Surrogate-model predictions

rock-salt MgO, C_O substitutional defect paired with Na on the Mg sublattice at nearest-neighbour distance by surrogate HSE06 → E_B (neutral) 2.76 eV